| formula | space group | functional | Young modulus [GPa] |
|---|---|---|---|
| MoRe2As7 | Fmm2 | ML-r²SCAN+rVV10 | 263 |